Estimates, from a fitted model

For each compound: ML-estimated bulk modulus [GPa]; ML-estimated energy of formation [eV/atom]; ML-estimated Debye temperature Θ_D [K]
Lu0.04Tb0.96: 39.9, -0.07, 173
PbBi<sub>0.99</sub>Nd<sub>0.01</sub>O<sub>2</sub>Cl: 54, -1.35, 195
Ge<sub>0.75</sub>Si<sub>0.25</sub>C: 200, 0.02, 783
LiNdTiO<sub>4</sub> (space group P4/nmm): 123, -3.33, 510
Cs<sub>0.83</sub>Fe<sub>1.72</sub>Se<sub>1.8</sub>S<sub>0.2</sub>: 23.0, -0.77, 172
ZnReO3: 203, -1.63, 455
Cu<sub>6</sub>Ge<sub>5</sub>: 107, -0.02, 335
Ba<sub>3</sub>V<sub>2</sub>TeO<sub>10</sub>: 54, -2.72, 288
Rb<sub>2</sub>YF<sub>5</sub>: 30.2, -3.70, 246
Ca4FeNbO8: 136, -3.01, 531
NaN<sub>10</sub>: 15.5, 0.42, 279
YRu<sub>4</sub>As<sub>12</sub> (space group Im-3): 133, -0.47, 365
DyO<sub>2</sub>: 177, -3.36, 419
V0.97Sb1.9P0.1: 92, -0.19, 277
P0.99Te0.01: 24.0, -0.02, 307
Ca<sub>3</sub>As<sub>2</sub>: 44.5, -1.28, 296
CrN<sub>2</sub> (space group P6<sub>4</sub>22): 310, -0.37, 985
Mn<sub>4</sub>Nb<sub>1.6</sub>Ta<sub>0.4</sub>O<sub>9</sub>: 148, -2.49, 449
Zn4Te2O7(OH)2: 55, -1.42, 301
Ge2Pd: 118, -0.34, 257
Au0.8K0.2Se: 25.3, -0.26, 132
LiBGe3O8: 85, -2.17, 500
Sr<sub>2</sub>PBrF<sub>8</sub>: 47.6, -3.42, 289
H8RuBr6N2 (space group Fm-3m): 14.2, -0.51, 181
Pt<sub>0.2</sub>Ta<sub>0.8</sub>: 250, -0.35, 280
LaMn2: 55, -0.03, 215
LuHS: 98, -1.64, 352
Ni<sub>2</sub>Ge<sub>3</sub>S<sub>3</sub> (space group R-3): 90, -0.37, 366
La3Cl4: 38.5, -2.16, 214
Hg<sub>2</sub>C<sub>6</sub> (space group P2<sub>1</sub>/c): 39.9, 0.51, 219
TbP<sub>5</sub>O<sub>14</sub>: 52, -2.67, 439
ScSr: 23.7, 0.01, 209